{"formula": "Cl4I2SnTh", "sg": "No. 115", "xc": "ML-r2SCAN+rVV10 shifted to the HSE06 gap", "direct absorption onset at α = 10 μm⁻¹ [eV]": 3.58}
{"formula": "CsF3Hg", "sg": "No. 166", "xc": "ML-r2SCAN+U shifted to the HSE06 gap", "direct absorption onset at α = 10 μm⁻¹ [eV]": 5.19}
{"formula": "Li2SbScSe4", "sg": "No. 10", "xc": "ML-r2SCAN shifted to the HSE06 gap", "direct absorption onset at α = 10 μm⁻¹ [eV]": 2.46}
{"formula": "C5H5FMnN3O2", "sg": "No. 14", "xc": "ML-r2SCAN+rVV10 shifted to the HSE06 gap", "direct absorption onset at α = 10 μm⁻¹ [eV]": 4.11}
{"formula": "Bi2Cl16HfSb2", "sg": "No. 158", "xc": "ML-r2SCAN+rVV10 shifted to the HSE06 gap", "direct absorption onset at α = 10 μm⁻¹ [eV]": 4.08}
{"formula": "BaGeSe2", "sg": "No. 26", "xc": "ML-r2SCAN+rVV10 shifted to the HSE06 gap", "direct absorption onset at α = 10 μm⁻¹ [eV]": 1.95}
{"formula": "LiNa2Nb2O6Ta", "sg": "No. 187", "xc": "ML-r2SCAN shifted to the HSE06 gap", "direct absorption onset at α = 10 μm⁻¹ [eV]": 2.68}
{"formula": "ordered K1.2Li0.8PtBrCl3", "sg": "No. 38", "xc": "ML-r2SCAN+rVV10 shifted to the HSE06 gap", "direct absorption onset at α = 10 μm⁻¹ [eV]": 4.44}
{"formula": "HgF2·H2O", "sg": "No. 129", "xc": "ML-r2SCAN shifted to the HSE06 gap", "direct absorption onset at α = 10 μm⁻¹ [eV]": 5.41}
{"formula": "H4Mn3O8Ta", "sg": "No. 62", "xc": "ML-r2SCAN+U shifted to the HSE06 gap", "direct absorption onset at α = 10 μm⁻¹ [eV]": 4.10}
{"formula": "Ag2NpRb2S4", "sg": "No. 12", "xc": "ML-r2SCAN+rVV10 shifted to the HSE06 gap", "direct absorption onset at α = 10 μm⁻¹ [eV]": 2.75}
{"formula": "BrH2La", "sg": "No. 166", "xc": "ML-r2SCAN+rVV10 shifted to the HSE06 gap", "direct absorption onset at α = 10 μm⁻¹ [eV]": 3.99}
{"formula": "ordered Cs1.2Rb0.8PdS2Br2", "sg": "No. 6", "xc": "ML-r2SCAN+rVV10 shifted to the HSE06 gap", "direct absorption onset at α = 10 μm⁻¹ [eV]": 2.57}
{"formula": "CsF6MnRb", "sg": "No. 216", "xc": "ML-r2SCAN+U shifted to the HSE06 gap", "direct absorption onset at α = 10 μm⁻¹ [eV]": 6.61}
{"formula": "Sr7Y6SF30", "sg": "R-3", "xc": "ML-r2SCAN shifted to the HSE06 gap", "direct absorption onset at α = 10 μm⁻¹ [eV]": 7.24}
{"formula": "BiNaO6Sr3", "sg": "No. 167", "xc": "ML-r2SCAN shifted to the HSE06 gap", "direct absorption onset at α = 10 μm⁻¹ [eV]": 4.18}
{"formula": "AuF6Mn", "sg": "No. 2", "xc": "ML-r2SCAN shifted to the HSE06 gap", "direct absorption onset at α = 10 μm⁻¹ [eV]": 3.01}
{"formula": "As2Cr2MgNi2O14", "sg": "No. 82", "xc": "ML-r2SCAN+U+rVV10 shifted to the HSE06 gap", "direct absorption onset at α = 10 μm⁻¹ [eV]": 3.62}
{"formula": "BrCs5F4", "sg": "No. 12", "xc": "ML-r2SCAN+rVV10 shifted to the HSE06 gap", "direct absorption onset at α = 10 μm⁻¹ [eV]": 6.95}
{"formula": "CsPaBS4", "sg": "P21/m", "xc": "ML-r2SCAN shifted to the HSE06 gap", "direct absorption onset at α = 10 μm⁻¹ [eV]": 3.12}
{"formula": "BCuFeO4", "sg": "No. 84", "xc": "ML-r2SCAN+U shifted to the HSE06 gap", "direct absorption onset at α = 10 μm⁻¹ [eV]": 3.35}
{"formula": "C10H8Br2N2SePb", "sg": "No. 5", "xc": "ML-r2SCAN+rVV10 shifted to the HSE06 gap", "direct absorption onset at α = 10 μm⁻¹ [eV]": 3.22}
{"formula": "InTaOI2F2", "sg": "C2", "xc": "ML-r2SCAN+rVV10 shifted to the HSE06 gap", "direct absorption onset at α = 10 μm⁻¹ [eV]": 2.75}
{"formula": "Br2C12Cl4F26O2Pt", "sg": "No. 2", "xc": "ML-r2SCAN+rVV10 shifted to the HSE06 gap", "direct absorption onset at α = 10 μm⁻¹ [eV]": 4.60}
{"formula": "ordered Rb1.5K1.5P", "sg": "No. 156", "xc": "ML-r2SCAN+rVV10 shifted to the HSE06 gap", "direct absorption onset at α = 10 μm⁻¹ [eV]": 1.87}
{"formula": "ordered Rb2Mo0.25W0.75O4", "sg": "No. 5", "xc": "ML-r2SCAN+rVV10 shifted to the HSE06 gap", "direct absorption onset at α = 10 μm⁻¹ [eV]": 5.77}
{"formula": "RaLiY2BS7", "sg": "P21/c", "xc": "ML-r2SCAN+rVV10 shifted to the HSE06 gap", "direct absorption onset at α = 10 μm⁻¹ [eV]": 3.79}
{"formula": "AuH3O2Sn3", "sg": "No. 64", "xc": "ML-r2SCAN+rVV10 shifted to the HSE06 gap", "direct absorption onset at α = 10 μm⁻¹ [eV]": 2.30}
{"formula": "Ag4O4Si", "sg": "No. 2", "xc": "ML-r2SCAN shifted to the HSE06 gap", "direct absorption onset at α = 10 μm⁻¹ [eV]": 3.06}
{"formula": "K2Nb3O11Sb", "sg": "No. 2", "xc": "ML-r2SCAN shifted to the HSE06 gap", "direct absorption onset at α = 10 μm⁻¹ [eV]": 4.96}
{"formula": "NaBrO2F2", "sg": "Cmcm", "xc": "ML-r2SCAN shifted to the HSE06 gap", "direct absorption onset at α = 10 μm⁻¹ [eV]": 5.73}
{"formula": "C10H9N3O2S2", "sg": "No. 9", "xc": "ML-r2SCAN+rVV10 shifted to the HSE06 gap", "direct absorption onset at α = 10 μm⁻¹ [eV]": 3.91}